Every entry in this file is a machine-learned estimate of what the listed functional would return, not a calculated or measured result. Some random noise has been added.

The ML-estimated DFT-r2SCAN energy of segregation (dopant at the optimal interface site minus dopant in the semiconductor) for an interstitial Ag atom sitting between the a-Al₂O₃ film and the Si(100) surface (remark: an idealized interface; a learned potential made the glass) is -1.3 eV.
For the Na_i defect at the interface of SiGe(100) with an overlayer of Cr (remark: an idealized interface), the bulk-to-interface segregation energy expected from ML-estimated DFT-r2SCAN is -1.63 eV.
For a single Co interstitial at the interface of PdGe on Si(111) (remark: an idealized interface), we find the ML-estimated DFT-r2SCAN bulk-to-interface segregation energy to be -2.0 eV.
For Au at an interstitial site at the ZrGe (FeB type)/Ge(100) interface (remark: an idealized interface), the ML-estimated DFT-r2SCAN dopant segregation energy (positive if the dopant prefers the semiconductor interior to every interface site) is -2.99 eV.
Within the ML-estimated DFT-r2SCAN approximation, the energy of segregation (dopant at the optimal interface site minus dopant in the semiconductor) for the S_Ge substitutional defect at an interface site in the NiGa (CsCl type)/Ge(100) stack (remark: an idealized interface) takes the value -1.9 eV.
The ML-estimated DFT-r2SCAN number for the segregation energy (negative when the best interface site is more stable than a site inside the semiconductor) of substitutional S at the buried interface of Os-covered Si(110) (remark: an idealized interface) is about -1.9 eV.
At the ML-estimated DFT-r2SCAN level, the segregation energy per atom (most stable interface position minus a position inside the semiconductor) for an interstitial vanadium atom at the boundary between Si(100) and a film of CuS₂ (remark: an idealized interface) is -2.75 eV.
Property: minimum segregation energy (interface minus semiconductor interior, at the most favourable site); system: the Zr₃Si₂/Ge(110) interface with one Pt atom in an interstitial position (remark: an idealized interface); ML-estimated DFT-r2SCAN value: about -3.1 eV.
As for P occupying one Si site at the Er/SiGe(100) interface (remark: an idealized interface), the segregation energy (dopant energy at the best interface site minus that inside the semiconductor) with ML-estimated DFT-r2SCAN comes out at about -2.7 eV.
